Machine-learning estimates for possibly hypothetical materials.

Compound & Space group & System & Functional & Result \\
\hline
monoclinic barium molybdate & No. 14 & - & ML-r²SCAN & cohesive energy with spin-orbit coupling 5.92 eV/atom \\
orthorhombic GaZn2AgCa & No. 44 & - & ML-r²SCAN & sunlight absorbed by an opaque piece 26.6 % \\
In2Ti4Ge3N3 & C2/c & - & ML-r²SCAN & states at the Fermi level 0.464 per eV per atom \\
Y2NiPd & Pmn21 & - & ML-r²SCAN & interband ε2 (1.25 eV) 26.8 \\
tetragonal AmFrSe4 & No. 125 & V_{Se}^× defect & ML-r²SCAN & change of the net moment by a vacancy -0.018 μB \\
monoclinic In3CrMn2O2F8 & No. 4 & - & ML-r2SCAN+U and HSE06 & total infrared intensity 6493 km/mol \\
orthorhombic ScAgCr4O & No. 63 & - & ML-r²SCAN & width of hyperbolic range 0.000 eV \\
orthorhombic Ba5Ag3Ge6Au2 & No. 69 & - & ML-r²SCAN & reflectance (550 nm) 41.8 % \\